# Surrogate-model predictions

ML-r2SCAN+rVV10 shifted to the HSE06 gap predicts that orthorhombic Cs2ZnTe2 (space group Ibam) has an ideal solar cell efficiency η (thickness L = 0.5 μm, direct absorption) of 2.3 %. ML-r2SCAN+rVV10 shifted to the HSE06 gap predicts that K6Br5Cl (space group C2/m) has an ideal solar cell efficiency η (thickness L = 0.5 μm, direct absorption) of 0.0 %. ML-r2SCAN+rVV10 shifted to the HSE06 gap predicts that monoclinic C4H8ClVO2S (space group P2_1/c) has an ideal solar cell efficiency η (thickness L = 0.5 μm, direct absorption) of 0.9 %. ML-r2SCAN+rVV10 shifted to the HSE06 gap gives orthorhombic PuI2Cl (space group Immm) an ideal solar cell efficiency η (thickness L = 0.5 μm, direct absorption) of 3.7 %. ML-r2SCAN shifted to the HSE06 gap predicts that CsCl-type KF has an ideal solar cell efficiency η (thickness L = 0.5 μm, direct absorption) of 0.0 %. ML-r2SCAN shifted to the HSE06 gap predicts that monoclinic YAgSiS4 (space group P2_1/m) has an ideal solar cell efficiency η (thickness L = 0.5 μm, direct absorption) of 2.0 %. ML-r2SCAN+rVV10 shifted to the HSE06 gap gives orthorhombic CuTiPS5 (space group Pnnm) an ideal solar cell efficiency η (thickness L = 0.5 μm, direct absorption) of 26.2 %. ML-r2SCAN+rVV10 shifted to the HSE06 gap gives triclinic C4H14F2N2O10Nb2U2 (space group P-1) an ideal solar cell efficiency η (thickness L = 0.5 μm, direct absorption) of 0.0 %.